A fitted model's guesses.

ML-r2SCAN on a learned potential's paths predicts that oxygen vacancy migration in rhombohedral Ca4PdO6 [R-3c] (path: the easiest) has an activation energy for migration of 0.98 eV. ML-r2SCAN+rVV10 with HSE06 band edges predicts that a phosphorus vacancy defect in orthorhombic Al3Si2P3 [Amm2] (under the most favorable growth conditions for the defect) (remark: further charges may be stable) has a formation energy for EF in the middle of the band gap of 2.64 eV. ML-r2SCAN+rVV10 gives orthorhombic CsPbAsS4(310) surface [Pnma] a surface energy σ of 0.28 J m-2. ML-r2SCAN with hybrid band edges predicts that an a-Si0.7Zr0.3O2/GaN stack (remark: a learned potential made the glass; this method failed a lab check) has an electron tunneling barrier of 3.18 eV. ML-r2SCAN with hybrid band edges predicts that an a-Al0.5Sm0.5O1.09N0.27/GaN stack (remark: a learned potential made the glass; this method failed a lab check; 4f levels left out) has an electron tunneling barrier of 1.53 eV. ML-r2SCAN+D3 predicts that amorphous Ge–Si–Se–S (36 at.% Ge, 26 at.% Si, 19 at.% Se and 19 at.% S) (remark: a learned potential made the glass) has a ΔEf of -0.14 eV per atom. ML-r2SCAN+U+rVV10 predicts that cubic Ra2CrPaO6 [Fm-3m] (remark: without LO-TO splitting) has a highest phonon wavenumber at q = 0 (without LO–TO splitting) of 723 cm^-1. ML-DFT-r2SCAN predicts that monoclinic Sr3Zr3Ti3Zn16Ni13 [C2/m] has a plasma frequency of 2.35 eV. ML-DFT-r2SCAN predicts that the ZnS(001)/V2AlC interface has a γ_int of 0.37 J m-2. ML-DFT-r2SCAN predicts that monoclinic Ca3Nb2S8(20-1) surface [C2/m] has a surface energy σ of 0.33 J m-2. ML-DFT-r2SCAN predicts that tetragonal CaSc5H17 [P4/n] has an average electron effective mass of 1.04 m_e. ML-DFT-r2SCAN predicts that LaYPdTi [Amm2] has a plasma frequency of 2.18 eV. ML-DFT-r2SCAN gives trigonal Sr7CuGe16O48 [P31m] a bulk modulus K of 107 GPa. ML-r2SCAN+rVV10 predicts that orthorhombic IrBiS(010) surface [Pca2_1] has an ionization potential (IP) of 5.17 eV. ML-DFT-HSE06 predicts that orthorhombic BaMn3(SiO4)3 [Imma] has a high-frequency relative permittivity of 3.85. ML-DFT-r2SCAN gives monoclinic Cu4O(AsO4)2 [P2_1/c] a high-frequency relative permittivity of 4.33.